Surrogate-model predictions

ML-predicted HSE06 run on zinc oxide (ZnO), complex formed by copper incorporated on the zinc sublattice and vanadium at an interstitial site finished: pair binding energy ((Cu_Zn–vanadium_i) (q = +3) from Cu_Zn (q = 0) + vanadium_i (q = +3), positive means attraction) = 0.46 eV
estimated HSE06 run on α-Al2O3, Be at an Al site next to an In_Al substitution finished: association energy for Be_Al(+2) + In_Al(0) → Be_Al–In_Al(+2) = 0.24 eV
estimated HSE06 run on beta-Ga2O3 (C2/m), Sn at a site normally held by Ga paired with Na occupying one Ga site at nearest-neighbour distance finished: binding energy (positive if they attract) (Na_Ga(-1) + Sn_Ga(+1) → Na_Ga–Sn_Ga(0)) = 0.52 eV
surrogate HSE06 run on baddeleyite-type HfO2, complex of substitutional Mn on the Hf site and the Ta_Hf substitutional defect at nearest-neighbour separation finished: binding energy associated with Mn_Hf(-2) + Ta_Hf(0) → Mn_Hf–Ta_Hf(-2) = 0.4 eV
ML-estimated HSE06 run on bulk 2H-MoS2, complex of the Be_i defect and Cu at a site normally held by Mo at nearest-neighbour separation finished: defect-pair binding energy for Cu_Mo(-2) + Be_i(+2) → Cu_Mo–Be_i(0) = 2.39 eV
ML-estimated HSE06 run on rhombohedral LaAlO3, Cd on Al's site next to Cd on Al's site finished: binding energy (positive if they attract) (Cd_Al(-1) + Cd_Al(0) → Cd_Al–Cd_Al(-1)) = 0.14 eV
surrogate HSE06 run on HfSiO4 (I41/amd), Ga_Hf-Y_Hf complex finished: binding energy for all-neutral constituents = 0.7 eV
ML-estimated HSE06 run on silicon, vacancy left by a missing Si atom as a nearest neighbour of the Ge-on-Si substitution finished: binding energy of the complex formed via Ge_Si(0) + v_Si(0) → Ge_Si–v_Si(0) = 0.43 eV
estimated HSE06 run on 4H-SiC, extra N atom between lattice sites adjacent to the Co_C substitutional defect finished: binding energy for all-neutral constituents = 1.61 eV
ML-predicted HSE06 run on A-type La2O3, Fe_i-O_i pair finished: binding energy associated with Fe_i(+2) + O_i(0) → Fe_i–O_i(+2) = 0.31 eV
estimated HSE06 run on wurtzite GaN, I-on-N substitution as a nearest neighbour of the S_N substitutional defect finished: fixed-charge binding energy for I_N(+2) + S_N(+1) → I_N–S_N(+3) = -0.75 eV
estimated HSE06 run on ZB InP, Mg on the In sublattice directly beside Li at a site normally held by In finished: charge-conserving binding energy for Li_In(-2) + Mg_In(-1) → Li_In–Mg_In(-3) = -0.6 eV
ML-predicted HSE06 run on wurtzite AlN, nearest-neighbor pair of a Sc_Al substitution and arsenic in place of one nitrogen atom finished: energy lowering upon pairing, As_N(+3) + Sc_Al(0) + h⁺ → As_N–Sc_Al(+4) = 0.66 eV
estimated HSE06 run on diamond-cubic Ge (Fd-3m), B in place of one Ge atom paired with a Zn_Ge substitution finished: defect-pair binding energy for B_Ge(-1) + Zn_Ge(-2) → B_Ge–Zn_Ge(-3) = -0.6 eV
ML-estimated HSE06 run on SiGe, ordered as zinc blende (the real alloy is random), W_Ge-N_i complex finished: binding energy (positive if they attract) (W_Ge(+1) + N_i(0) → W_Ge–N_i(+1)) = 1.42 eV
estimated HSE06 run on zinc-blende GaP, interstitial Cu atom immediately neighbouring one S atom in place of a host P atom finished: binding energy at E_F = mid-gap = -0.37 eV
ML-estimated HSE06 run on zinc-blende GaAs, Ta at a site normally held by Ga adjacent to Na on the Ga sublattice finished: binding energy (attraction positive) for Na_Ga(-2) + Ta_Ga(+1) → Na_Ga–Ta_Ga(-1) = 0.69 eV
surrogate HSE06 run on monoclinic ZrO2, C_Zr-La_Zr complex finished: binding energy (positive if they attract) (C_Zr(0) + La_Zr(-1) → C_Zr–La_Zr(-1)) = 0.96 eV
estimated HSE06 run on 2H-WS2 (P63/mmc), nearest-neighbour configuration of one Ca atom in place of a host W atom and Hf on the W sublattice finished: charge-conserving binding energy for Ca_W(-1) + Hf_W(-1) → Ca_W–Hf_W(-2) = 0.37 eV
estimated HSE06 run on c-BN, single Ba atom replacing B paired with a vacant B site at nearest-neighbour distance finished: binding energy (positive if they attract) (Ba_B(-1) + v_B(0) → Ba_B–v_B(-1)) = 3.67 eV
estimated HSE06 run on CuAu-I ordered InGaAs2 (P-4m2), Zr occupying one In site and the Zn-on-Ga substitution on neighbouring sites, an ordered alloy finished: neutral-state association energy = 0.91 eV
ML-estimated HSE06 run on tetragonal SrTiO3 (I4/mcm), nearest-neighbor pair of Sn substituting for Sr and Ni on the Ti site finished: binding energy (positive if they attract) (Ni_Ti(-2) + Sn_Sr(0) → Ni_Ti–Sn_Sr(-2)) = 0.12 eV
ML-estimated HSE06 run on rutile SnO2, nearest-neighbor pair of Be at a Sn site and Al replacing a Sn atom finished: binding energy in the neutral charge state = 1.06 eV
estimated HSE06 run on α-quartz SiO2, complex of fluorine substituting for oxygen and an extra, interstitial lithium atom finished: binding energy (positive if they attract) (F_O(+1) + Li_i(+1) → F_O–Li_i(+2)) = -1.11 eV
ML-HSE06 run on InGaZnO4 (P2/m), first-neighbour pair formed by Mg substituting for Zn and substitutional Al on the In site, an ordered alloy finished: energy released by the reaction Al_In(0) + Mg_Zn(0) → Al_In–Mg_Zn(0) = 0.02 eV
surrogate HSE06 run on fluorite CeO2, K_Ce-Sc_Ce pair finished: neutral-state association energy = 1.35 eV
surrogate HSE06 run on 2H-WSe2, Al substituting for W next to substitutional Mo on the W sublattice finished: pair binding energy (Al_W(0) + Mo_W(0) → Al_W–Mo_W(0)) = -0.03 eV
ML-HSE06 run on diamond, O_C-Cu_i complex finished: binding energy (positive if they attract) (O_C(0) + Cu_i(+1) → O_C–Cu_i(+1)) = 1.99 eV
ML-predicted HSE06 run on cubic Sc2O3, Ta on the Sc sublattice and Mg occupying one Sc site side by side finished: pair binding energy (Mg_Sc(0) + Ta_Sc(+2) → Mg_Sc–Ta_Sc(+2)) = 0.17 eV
ML-HSE06 run on zinc-blende AlAs (F-43m), O_i defect directly beside substitutional Zr on the Al site finished: neutral-state association energy = 0.37 eV
estimated HSE06 run on litharge-type SnO, Ag on the Sn sublattice in the first coordination shell of Nb at a site normally held by Sn finished: E_B (neutral) = 0.83 eV